These calculated values have been blurred a little, so none is exact.

Approximate HSE06 migration barrier (in all three dimensions) for migration of the S_O–Va_O pair in zircon-type HfSiO4 (q = 0) (remark: At the highest saddle the closed shell isn't the lowest electronic state): about 4.39 eV.
Property: hole barrier from the lower sheet into the upper; system: the MoTe2/WSi2N4 vdW heterojunction (remark: this method failed a lab check: barrier for holes); approximate r²SCAN+rVV10 with HSE06 band edges value: -0.54 eV.
For the GeH/MoSi2N4 vdW heterojunction (remark: this method failed a lab check: barrier for holes), approximate r²SCAN+rVV10 with HSE06 band edges gives the hole barrier from the lower sheet into the upper as -0.96 eV.
What does approximate PBE0 give for the binding energy (positive if they attract) (Ge_Si(0) + N_O(-1) → Ge_Si–N_O(-1)) of a N dopant on an O site complexed with a Ge dopant on a Si site (N_O–Ge_Si) in alpha-quartz SiO2 (P3_221, trigonal)? 0.74 eV.
Here the shift of the electron barrier for a-Ni0.50Si0.50/Si (contact sample 3, dopant: As_Si, plane 2, site 1, NN: 4 Si) is given by approximate r²SCAN (Ansatz, on VASP's structure) as -0.56 eV.
Within approximate r2SCAN, the solute-vacancy binding energy (positive if they attract) for migration of the Zn_Cu–Va_Cu pair in Cu comes to 0.10 eV.
Note that the approximate r2SCAN segregation energy (from the interior of In0.5Al0.5As) for Se in place of As or P at the interface of In0.5Al0.5As on InP(001) (1.43×10¹⁴ per cm²) is about -0.11 eV.
The short answer is that the approximate r2SCAN segregation energy (from the interior of GaN) for Fe in place of Al or Ga at the interface of AlN on GaN(0001) (2.85×10¹⁴ per cm²) is about -0.01 eV.
The approximate HSE06 data give the binding energy (positive if they attract) (between neutral defects) for a C dopant on an O site complexed with an Al dopant on a Hf site (C_O–Al_Hf) in monoclinic HfZrO4 (Pc, monoclinic, ordered alloy phase) as 3.28 eV.
For the binding energy (positive if they attract) (between neutral defects) for a Li interstitial complexed with a Ga substitutional (Li_i–Ga_Si) in Si, the approximate HSE06 value is about 1.94 eV.
Our approximate HSE06 estimate of the metastable transition level below conduction band (-1/-2) for a zirconium–oxygen divacancy (Va_Zr–Va_O) in tetragonal ZrSiO4 (I4_1/amd, tetragonal) is about 5.4 eV.
The approximate r²SCAN with HSE06 band edges electron barrier for the Co2Si/H-terminated diamond(110) metal-semiconductor junction (remark: this method failed its lab check) is 4.70 eV.
For InAs on (001) GaSb with N substitution for Sb at the interface (impurity sheet density 1.33×10¹⁴ cm⁻²), the shift of the band offsets (InAs less GaSb) at the approximate HSE06 level of theory is 0.09 eV.
Applied to the interface of Si on Si0.75Ge0.25(001) (remark: the alloy is an ordered stand-in), approximate HSE06 gives the valence band offset (Si less Si0.75Ge0.25) as -0.1 eV.
In the case of SrO(100) covered by SrS(100), the valence offset (film less substrate) from approximate r²SCAN+rVV10 with HSE06 band edges is about 0.3 eV.
System: Si on Ga's site next to Si on Ga's site in zinc-blende GaP (F-43m); functional: approximate r2SCAN; transition level above valence band (+1/0): 1.32 eV.
In this work, the top of the highest hop in which the guest moves for migration of the Be_La–Va_La pair in hexagonal La2O3 (q = -4) (remark: The guest and the vacancy have formal charges of one sign, so they may repel, and be kept together only by the definition) at the approximate r2SCAN level is 0.8 eV.
Here the segregation energy (from the interior of Si0.25Ge0.75) for interstitial copper at the interface of germanium grown on (001)-oriented Si0.25Ge0.75 (impurity sheet density 1.59×10¹⁴ cm⁻²) (remark: another sort of site lies lower; the alloy is an ordered stand-in) is given by approximate r2SCAN as about 0.09 eV.
